compound & space group & method & optical anisotropy Δn (589 nm) \\
\hline
RbNa2MnCl6 & P1 & ML-r2SCAN+U+rVV10 shifted to the HSE06 gap & 0.33 \\
MoK₄SBr₁₂O₃₆ & #2 & ML-r2SCAN shifted to the HSE06 gap & 0.131 \\
Tc₂SrO₈ & #164 & ML-r2SCAN+rVV10 shifted to the HSE06 gap & 0.0182 \\
CdCaSrSb₂ & #36 & ML-r2SCAN+rVV10 shifted to the HSE06 gap & 0.208 \\
C10H10Te3 & P-1 & ML-r2SCAN+rVV10 shifted to the HSE06 gap & 1.25 \\
Li₂KSbCl₆ & #148 & ML-r2SCAN+rVV10 shifted to the HSE06 gap & 0.044 \\
FeAtBr & #66 & ML-r2SCAN shifted to the HSE06 gap+SOC & 0.34 \\
NpPSeS₃ & #12 & ML-r2SCAN+rVV10 shifted to the HSE06 gap & 0.31 \\
PaScYBa₅As₇ & #99 & ML-r2SCAN shifted to the HSE06 gap+SOC & 0.32 \\
Sr4Sm4Mo3O16 & P21 & ML-r2SCAN+U shifted to the HSE06 gap & 0.28 \\
Cs2ZnMgSb2 & P-4m2 & ML-r2SCAN+rVV10 shifted to the HSE06 gap & 0.35 \\
BaCaOTe & P4/nmm & ML-r2SCAN+rVV10 shifted to the HSE06 gap & 0.072 \\
SrBaSi₄B₄O₁₆ & #53 & ML-r2SCAN shifted to the HSE06 gap & 0.0098 \\
Bi₂SeTeI₂ & #6 & ML-r2SCAN+rVV10 shifted to the HSE06 gap & 0.47 \\
Ac₈H₁₂N₂SnO₄Te₂ & #4 & ML-r2SCAN+rVV10 shifted to the HSE06 gap & 0.078 \\
W₂Cr₃ScF₂₀ & #150 & ML-r2SCAN+U shifted to the HSE06 gap & 0.027 \\
Ca9La2ScAs9 & C2 & ML-r2SCAN+rVV10 shifted to the HSE06 gap & 0.27 \\
TlNaHfF6 & P-31c & ML-r2SCAN shifted to the HSE06 gap & 0.0056 \\
KC₃O₄N₃ & #15 & ML-r2SCAN+rVV10 shifted to the HSE06 gap & 1.68 \\
C₁₀H₉ClF₃ & #2 & ML-r2SCAN+rVV10 shifted to the HSE06 gap & 0.40 \\
PdCaIO₆ & #5 & ML-r2SCAN shifted to the HSE06 gap & 0.40 \\
La2Hf2O5Se2 & I4/mmm & ML-r2SCAN shifted to the HSE06 gap & 0.031 \\
Cu2SnF8 & C2/m & ML-r2SCAN shifted to the HSE06 gap & 0.080 \\
C₇H₉ClN₄O₄S & #11 & ML-r2SCAN+rVV10 shifted to the HSE06 gap & 0.39 \\
MgLaSiO₄F & #15 & ML-r2SCAN+rVV10 shifted to the HSE06 gap & 0.034 \\
K₂CsSbI₂F₄ & #119 & ML-r2SCAN shifted to the HSE06 gap+SOC & 0.194 \\
MgPd₂P₂O₈ & #70 & ML-r2SCAN shifted to the HSE06 gap & 0.184 \\
Ga₂RbCsAs₂O₇ & #44 & ML-r2SCAN shifted to the HSE06 gap & 0.052 \\
Al₂ScGdO₆ & #26 & ML-r2SCAN shifted to the HSE06 gap & 0.034 \\
SrMnNpO5 & P-1 & ML-r2SCAN+U shifted to the HSE06 gap & 0.27 \\
CaMn4Mo4Nb4O24 & P1 & ML-r2SCAN+U shifted to the HSE06 gap & 0.31 \\
C₁₂H₁₈Cl₂N₂ZnNi & #2 & ML-r2SCAN+rVV10 shifted to the HSE06 gap & 0.154 \\